According to ML-r²SCAN+rVV10 with HSE06 band edges, the Sb(0001)/SnS monolayer junction (remark: this method failed a lab check) has an electron barrier of 1.1 eV.